Estimates only: a machine-learned model predicted what each named method would give, and no value below is a calculation or measurement. Some random noise has been added.

Checked the ML-r2SCAN+rVV10 work of separation (relaxed, with the impurity staying on whichever surface gives the lower energy) for RuAl(110) in contact with WC-terminated W2C(110) across an interface containing 8.8 atoms/nm² of Mg (remark: this method has passed no lab check, and failed one on pairs that react) and got about 2.9 J/m^2.
At the ML-r²SCAN level, the relaxed separation work for TiN(001) deposited over Mn at an areal density of 7.8 nm^-2 on MoB(112) (remark: not checked against measurements) is about 2.88 J/m^2.
In this work, the relaxed work of adhesion for bixbyite-structured In2O3(110) covered first with S at 1/3 monolayer coverage and then with Ta(110) (remark: not checked against measurements) at the ML-r²SCAN level is 1.2 J/m^2.
[ML-r2SCAN+rVV10] The work of adhesion (energy per area to part the interface into relaxed surfaces, leaving the impurity where the energy is lower) for the interface between Bi(0001) and β-gallia-structured Ga2O3(100) containing P at a coverage of 1.83 ML (remark: this method failed a lab check: a work of adhesion's change between two substrates) is 0.2 J/m^2.
[ML-r2SCAN+rVV10] The relaxed work of adhesion for a layer of Cd(0001) on a substrate of LaOBr(001) with C at a dose of 3.5e14 cm^-2 sandwiched between them (remark: this method failed a lab check: a work of adhesion's change between two substrates) is about 0.39 J/m^2.
Note on the interface between Mo(110) and C-terminated W2C(110) containing Mg at a dose of 5.0e14 cm^-2 (remark: this method has passed no lab check, and failed one on pairs that react): relaxed adhesion energy (work per area to split the interface, minimized over which surface keeps the impurity) with ML-r2SCAN+rVV10 is 2.9 J/m^2.
In ML-r²SCAN, the relaxed interfacial work of separation associated with Ag(111) bonded to Ti5Si3(10-10) with H at 10.6 atoms per nm² in between (remark: not checked against measurements) is 1.2 J/m^2.
[ML-r²SCAN] The work of separation (relaxed, with the impurity staying on whichever surface gives the lower energy) for the Rh(111)-on-CoSi(001) interface carrying Al at 5.2 atoms per nm² (remark: not checked against measurements) is 2.9 J/m^2.
The ML-r2SCAN+rVV10 data give the work of separation (relaxed, with the impurity staying on whichever surface gives the lower energy) for Ta-terminated TaB2(0001) covered first with O at a dose of 1.7e14 cm^-2 and then with Ag(111) (remark: this method has passed no lab check, and failed one on pairs that react) as about 2.9 J/m^2.
Our ML-r²SCAN estimate of the work of separation (relaxed separated slabs minus the joined interface, per unit area, with the impurity on its preferred side) for Cr(110) bonded to Ta2O5(111) with 3.0e14 N atoms per square centimetre in between (remark: not checked against measurements) is 1.27 J/m^2.
The table lists the ML-r²SCAN work of separation for the TiN(001)/Mo-terminated Mo3Si(110) interface with a sheet density of 1.3e15 Al atoms per cm² (remark: not checked against measurements) as about 0.9 J/m^2.
